Estimates for ideal, clean interfaces

full-Heusler Co2FeSi(110)/cubic GaN(110) junction | surrogate r2SCAN+rVV10 (remark: this method failed a lab check: work of separation) | work of separation 2.44 J/m²
hexagonal NbN(10-10)/CaF2-type NiSi2(110) junction | surrogate r2SCAN+rVV10 | work of separation 1.59 J/m²
orthorhombic V3B4(110)/cubic Ge(100) junction | surrogate r2SCAN+rVV10 (remark: this method failed a lab check: work of separation) | work of separation 2.52 J/m²
Pm-3m TiRu(100) on P-62m Pd2Ge(10-10) | surrogate r2SCAN+rVV10 | work of separation 4.24 J/m²
hexagonal WC(10-11)/cubic YPd3(111) junction | surrogate r2SCAN+rVV10 | work of separation 3.35 J/m²
rhombohedral Zr3O(0001)/trigonal Ta2C(0001) junction | surrogate r2SCAN+rVV10 | work of separation 5.13 J/m²
Pm-3m LuMg(100) on Pm-3m TiIr3(110) | surrogate r2SCAN+rVV10 | work of separation 5.58 J/m²
tetragonal Ti5Se4(100)/cubic perovskite KMgH3(110) junction | surrogate r2SCAN+rVV10 (remark: this method failed a lab check: work of separation) | work of separation 0.78 J/m²
tetragonal W2B(101)/cubic MgPd(100) junction | surrogate r2SCAN+rVV10 | work of separation 3.85 J/m²
3C-Ag(100)/tetragonal BaCu2O2(001) junction | surrogate r2SCAN+rVV10 (remark: this method failed a lab check: work of separation) | work of separation 1.14 J/m²
cubic Ir(110)/cubic K2O(110) junction | surrogate r2SCAN+rVV10 (remark: this method failed a lab check: work of separation) | work of separation 1.59 J/m²
triclinic CaGe2O5(010)/rhombohedral KErS2(0001) junction | surrogate r2SCAN+rVV10 | work of separation 0.4 J/m²
Cmcm Pd3Te2(110) on Cmcm Hf3AlN(021) | surrogate r2SCAN+rVV10 | work of separation 3.62 J/m²
tetragonal Hf2Ge(112)/trigonal CaI2(0001) junction | surrogate r2SCAN+rVV10 (remark: this method failed a lab check: work of separation) | work of separation 0.32 J/m²
P-31c Ti6O(0001) on Pnma GdAlO3(110) | surrogate r2SCAN+rVV10 (remark: this method failed a lab check: work of separation) | work of separation 3 J/m²
NiAl(110) on CaO(001) (rock salt structure) | surrogate r2SCAN+rVV10 (remark: this method failed a lab check: a work of adhesion's change between two substrates) | work of separation 0.98 J/m²
Pca21 CoAsS(010) on P4mm BaTiO3(110) | surrogate r2SCAN+rVV10 | work of separation 1.06 J/m²
cubic LaS(100)/cubic KCl(100) junction | surrogate r2SCAN+rVV10 (remark: this method failed a lab check: work of separation) | work of separation 0.27 J/m²
Al(111) on YTaO4(010) (M′-fergusonite structure) | surrogate r2SCAN+rVV10 (remark: this method failed a lab check: a work of adhesion's change between two substrates) | work of separation 0.83 J/m²
P63/mmc GaS(0001) on Fdd2 PdF4(100) | surrogate r2SCAN+rVV10 | work of separation 0.54 J/m²
orthorhombic NdBO3(100)/tetragonal LaCuOSe(101) junction | surrogate r2SCAN+rVV10 | work of separation 0.84 J/m²
hexagonal Cr2AlC(0001)/ReO3-type UO3(100) junction | surrogate r2SCAN+rVV10 (remark: this method failed a lab check: work of separation) | work of separation 2.04 J/m²
cubic BP(110)/trigonal HfS2(0001) junction | surrogate r2SCAN+rVV10 | work of separation 0.29 J/m²
monoclinic CuAl(11-2)/delafossite PtCoO2(01-12) junction | surrogate r2SCAN+rVV10 | work of separation 2.67 J/m²